compound	theory	remark	valence offset (film less substrate) [eV]
Rb2P3(111)/FeSi(110) heterointerface, coincidence cell 3	ML-r2SCAN+rVV10 with HSE06 band edges	-	0.20
CrCl3(0001)/GdInO3(11-20) heterointerface	ML-r2SCAN+rVV10 with HSE06 band edges	4f levels left out	-2.03
GaP(110)/hexagonal MoTe2(0001) heterointerface	ML-r2SCAN+rVV10 with HSE06 band edges	-	-0.54
CaSe(100)/InAs(110) heterointerface, coincidence cell 2	ML-r2SCAN+rVV10 with HSE06 band edges	-	-0.73
HfS2(0001)/PbTe(100) heterointerface	ML-r2SCAN+rVV10 with HSE06 band edges	-	-1.73
P63mc PbI2(0001) [4H polytype] on P21 Te2O5(001)	ML-r2SCAN+rVV10 with HSE06 band edges	-	1.83
Pb2O3(10-2)/LiB3O5(210) heterointerface	ML-r2SCAN+rVV10 with HSE06 band edges	-	1.68
I41/a CaWO4(101) on C2/c BiVO4(110)	ML-r2SCAN+rVV10 with HSE06 band edges	-	-0.93
RbCl(100)/Bi2OS2(001) heterointerface	ML-r2SCAN+rVV10 with HSE06 band edges	-	-2.10
Pm-3m SrTiO3(100) on Pna21 CdP2(100)	ML-r2SCAN+rVV10 with HSE06 band edges	-	-2.15
AgLaOS(001)/CaGeO3(010) [Pnma] heterointerface	ML-r2SCAN+rVV10 with HSE06 band edges	-	1.58
ThOS(001)/YOF(0001) heterointerface	ML-r2SCAN+rVV10 with HSE06 band edges	-	1.39
BiO2(11-1)/Si(111) heterointerface, coincidence cell 2	ML-r2SCAN+rVV10 with HSE06 band edges	-	-1.40
Fm-3m MgS(100) on P42/mnm SnO2(110), fit 2	ML-r2SCAN+rVV10 with HSE06 band edges	-	2.07
NaF(100)/Ta2O5(100) heterointerface	ML-r2SCAN+rVV10 with HSE06 band edges	-	-1.71
Pnma TlAgTe(001) on P41212 TeO2(110)	ML-r2SCAN+rVV10 with HSE06 band edges	-	2.00
SrS(100)/LaOS(110) heterointerface	ML-r2SCAN+rVV10 with HSE06 band edges	-	-1.05
La2TiO5(001)/TiO2(110) [P42/mnm] heterointerface	ML-r2SCAN+rVV10 with HSE06 band edges	-	-0.19
SnO(001)/AlInN2(100) [wurtzite (11-20)] heterointerface	ML-r2SCAN+rVV10 with HSE06 band edges	-	1.19
I41/amd TiO2(112) on P63/mmc Zr2N2S(0001)	ML-r2SCAN+rVV10 with HSE06 band edges	-	-2.17
tetragonal BaTiO3(100)/TbNiSb(110) heterointerface	ML-r2SCAN+rVV10 with HSE06 band edges	4f levels left out	-3.17
NaRhO2(0001)/HfO2(001) [Pbca] heterointerface	ML-r2SCAN+rVV10 with HSE06 band edges	-	4.51
WO3(001)/Ca3Ti2O7(110) heterointerface, coincidence cell 3	ML-r2SCAN+rVV10 with HSE06 band edges	-	-1.06
SrS(100)/ZrOS(100) heterointerface	ML-r2SCAN+rVV10 with HSE06 band edges	-	-0.08
P-3m1 CaMg2N2(0001) on Fd-3m Si(111), fit 3	ML-r2SCAN+rVV10 with HSE06 band edges	-	-0.50
YI3(0001)/RbTmS2(10-14) heterointerface, coincidence cell 4	ML-r2SCAN+rVV10 with HSE06 band edges	4f levels left out	-1.58
P-3m1 SrMg2Bi2(10-11) on Pnma LaBO3(011)	ML-r2SCAN+rVV10 with HSE06 band edges	-	4.75
Tb2O2Te(101)/Sb2TeSe2(0001) heterointerface	ML-r2SCAN+rVV10 with HSE06 band edges	4f levels left out	0.72
AgInSe2(103)/trigonal GeO2(10-10) heterointerface	ML-r2SCAN+rVV10 with HSE06 band edges	-	3.19
InGaSb2(001) [zincblende (100)]/Si(100) heterointerface, coincidence cell 2	ML-r2SCAN+rVV10 with HSE06 band edges	-	0.46
BaCu2O2(100)/CaNb2O4(010) heterointerface	ML-r2SCAN+rVV10 with HSE06 band edges	-	-2.02
C2/c Y2GeO5(10-1) on R-3 ZnSnF6(01-12)	ML-r2SCAN+rVV10 with HSE06 band edges	-	2.46